Surrogate-model predictions for possibly hypothetical materials

When Li<sub>2</sub>MgI<sub>6</sub> (#12) is calculated with ML-HSE06 hybrid DFT, the estimated band gap is 2.21 eV.
We ran ML-r²SCAN, quasi-harmonic to first order on RhAl<sub>2</sub>Si (#38) and found that its mean linear thermal expansion coefficient at 300 K from r2SCAN is 10.4 ppm/°C.
We ran ML-BEEF-vdW, on RPBE's structures on CuTe(12-32) surface (#166) and found that its adsorption energy ΔE_O calculated with the BEEF-vdW functional is 1.62 eV.
When Na2HgBr4 (Pbam) is calculated with ML-r²SCAN+rVV10, the hole effective mass is 1.81 m_0.
We ran ML-r2SCAN meta-GGA on Sn in dilute solid solution in fcc Cu and found that its E<sub>sol</sub> relative to the pure solute element is 0.53 eV.
We ran ML-r²SCAN+rVV10 on V(100) on Zr<sub>3</sub>GeO<sub>8</sub>(001) (remark: this method failed a lab check) and found that its interface separation energy is 3.36 J m⁻².
When an O interstitial (O<sub>i</sub>) in TiGe<sub>2</sub>CO<sub>8</sub> (#5) is calculated with ML-HSE06 hybrid DFT (remark: further charges may be stable), the (+/0) donor level above the valence band is 1.62 eV.
We ran an ML model of a dielectric-dependent hybrid+SOC on the junction between BaHf<sub>0.75</sub>Ge<sub>0.25</sub>O<sub>3</sub> and Sr<sub>0.5</sub>Pb<sub>0.5</sub>ZrO<sub>3</sub>, (001) orientation, at the in-plane lattice constant of LaIn<sub>0.25</sub>Y<sub>0.75</sub>O<sub>3</sub> (remark: this method failed a lab check) and found that its CBO (Sr<sub>0.5</sub>Pb<sub>0.5</sub>ZrO<sub>3</sub> − BaHf<sub>0.75</sub>Ge<sub>0.25</sub>O<sub>3</sub>) is -0.37 eV.
When the junction between In<sub>0.1875</sub>Ga<sub>0.8125</sub>As<sub>0.375</sub>P<sub>0.625</sub> and Al<sub>0.75</sub>Ga<sub>0.25</sub>As<sub>0.8125</sub>P<sub>0.1875</sub>, (001) orientation, at the in-plane lattice constant of GaAs<sub>0.875</sub>P<sub>0.125</sub> is calculated with ML-HSE06+SOC (remark: this method failed a lab check), the VBO (In<sub>0.1875</sub>Ga<sub>0.8125</sub>As<sub>0.375</sub>P<sub>0.625</sub> − Al<sub>0.75</sub>Ga<sub>0.25</sub>As<sub>0.8125</sub>P<sub>0.1875</sub>) is 0.24 eV.
When Zn<sub>3</sub>PdSr<sub>2</sub>Ge<sub>4</sub> (#115) is calculated with ML-r2SCAN meta-GGA, the formation enthalpy is -0.46 eV atom⁻¹.
We ran ML-r²SCAN+rVV10 on U<sub>2</sub>La<sub>6</sub>PSe<sub>3</sub> (#12) and found that its bulk modulus is 57 GPa.
We ran ML-r2SCAN meta-GGA on a-SiO<sub>2</sub>/BiO_x/a-HfO<sub>2</sub> (3.6×10¹⁴ Bi atoms/cm² in the interlayer) (remark: a learned potential made the glass; this method failed a lab check; the HfO2 is largely crystalline) and found that its ΔV<sub>T</sub> is -0.719 V.
We ran ML-r²SCAN+rVV10 on C<sub>14</sub>H<sub>18</sub>Co (#2) and found that its formation enthalpy is -0.02 eV atom⁻¹.
When IrAlS<sub>3</sub> (#11) is calculated with ML-r²SCAN+rVV10, the hole effective mass is 1.25 m_0.
When 1L antimonene/Ru(11-20) is calculated with ML-r²SCAN+rVV10 with HSE06 band edges (remark: this method failed a lab check), the Φ<sub>Bn</sub> is 1.01 eV.
When V<sub>Mg</sub> migration in MgF<sub>2</sub> (#141) (ion charge: 2, path: the easiest) is calculated with ML-r²SCAN on a learned potential's paths, the diffusion barrier is 0.78 eV.